| crystal | symmetry | functional | shear elastic modulus [GPa] |
|---|---|---|---|
| CaAuCoB2 | I-4m2 | ML-r2SCAN | 68 |
| MgGe(SO4)3 | R32 | ML-r2SCAN | 41 |
| Sm2SiS4Te | Pbcm | ML-r2SCAN | 35 |
| Zr3N4 | C2/m | ML-r2SCAN | 110 |
| Sr2Hg | I4/mmm | ML-r²SCAN+rVV10 | 13 |
| Y8As3NS3 | R-3m | ML-r2SCAN | 56 |
| Zr3Zn2B4 | P-3m1 | ML-r2SCAN | 90 |
| CeCd | P4/mmm | ML-PBEsol | 21 |